Within ML-r2SCAN+rVV10, Ca1 Cl6 Rb4 (01-12) (No. 167) (from the bulk band edges) is found to have a VBM depth below vacuum of 6.1 eV.